Calculated results with some random noise added

Compound	Symmetry	System	Theory	Result
cubic scandium(III) oxide	-	Al-on-Sc substitution adjacent to a N-on-O substitution	approximate hybrid DFT (HSE06)	complex binding energy (Al_Sc⁰ + N_O⁻¹ -> (Al_Sc–N_O)⁻¹, energy released on pairing) -0.41 eV
CuAu-I ordered InGaAs2	P-4m2	Sn on In's site next to Te on As's site, an ordered alloy	approximate hybrid DFT (HSE06)	complex binding energy (neutral defects, energy released on pairing) -0.44 eV